Values estimated by a neural network for materials that may not exist (not calculations):

With ML-DFT-r2SCAN, we obtain for the (0001) surface of AlTi3 (P63/mmc) a workfunction of 4.37 eV.
With ML-DFT-r2SCAN, we obtain for a (101̄1)-oriented K₃O₈Sb₂ surface (R3̄m) a workfunction of 4.68 eV.
With ML-DFT-r2SCAN, we obtain for a (001)-oriented AsLa₃SbTe surface (C2/m) a workfunction of 3.49 eV.
Calculations on a (001)-oriented AuGa surface (Pnma) with ML-DFT (LDA) yield a workfunction of 4.64 eV.